Estimated by a model fitted to DFT

β-Ga$_2$O$_3$, Ga–Li complex ($\mathrm{Ga_{i}}$–$\mathrm{Li_{i}}$); surrogate HSE06; binding energy (positive if they attract) (Ga_i(+3) + Li_i(+1) → Ga_i–Li_i(+4)) -0.84 eV
HfO2 (space group Pca21), W on Hf's site next to interstitial Ni; ML-predicted HSE06; binding energy (positive if they attract) (W_Hf(+2) + Ni_i(+2) → W_Hf–Ni_i(+4)) -0.38 eV
ordered Hf$_{0.5}$Zr$_{0.5}$O$_2$ (space group Pc, No. 7), W–vacancy complex ($\mathrm{W_{Zr}}$–$\mathrm{V_{Zr}}$), ordered alloy; estimated HSE06; binding energy (positive if they attract) (W_Zr(-3) + v_Zr(-4) → W_Zr–v_Zr(-7)) -1.22 eV
diamond cubic Si (space group Fd-3m), La on Si's site next to Pt on Si's site; surrogate HSE06; binding energy (positive if they attract) (La_Si(0) + Pt_Si(0) → La_Si–Pt_Si(0)) 1.39 eV
zinc-blende ZnTe, As–N complex ($\mathrm{As_{Zn}}$–$\mathrm{N_{Te}}$); estimated HSE06; binding energy (positive if they attract) (As_Zn(-1) + N_Te(-1) → As_Zn–N_Te(-2)) -0.05 eV
theta-Al$_2$O$_3$ (space group C2/m, No. 12), N–Si complex ($\mathrm{N_{O}}$–$\mathrm{Si_{O}}$); ML-predicted HSE06; binding energy (positive if they attract) (between neutral defects) 2.09 eV
4H-SiC (space group P6$_3$mc, No. 186), Fe–H complex ($\mathrm{Fe_{i}}$–$\mathrm{H_{i}}$); ML-estimated HSE06; binding energy (positive if they attract) (Fe_i(0) + H_i(+1) → Fe_i–H_i(+1)) 1.3 eV
monoclinic ZrO$_2$ (space group P2$_1$/c, No. 14), Ge–W complex ($\mathrm{Ge_{Zr}}$–$\mathrm{W_{Zr}}$); surrogate HSE06; binding energy (positive if they attract) (Ge_Zr(-2) + W_Zr(+1) → Ge_Zr–W_Zr(-1)) 0.57 eV
alpha-GaN, B–La complex ($\mathrm{B_{Ga}}$–$\mathrm{La_{Ga}}$); surrogate HSE06; binding energy (positive if they attract) (between neutral defects) 0.57 eV
beta-Si$_3$N$_4$ (space group P6$_3$/m, No. 176), B–Te complex ($\mathrm{B_{Si}}$–$\mathrm{Te_{N}}$); surrogate HSE06; binding energy (positive if they attract) (B_Si(0) + Te_N(+1) → B_Si–Te_N(+1)) 2.24 eV
zinc-blende InP, vacancy–Na complex ($\mathrm{V_{In}}$–$\mathrm{Na_{i}}$); surrogate HSE06; binding energy (positive if they attract) (v_In(0) + Na_i(+1) → v_In–Na_i(+1)) 0.29 eV
zinc-blende GaAs, S–Sc complex ($\mathrm{S_{As}}$–$\mathrm{Sc_{Ga}}$); ML-HSE06; binding energy (positive if they attract) (S_As(+1) + Sc_Ga(0) → S_As–Sc_Ga(+1)) 0.28 eV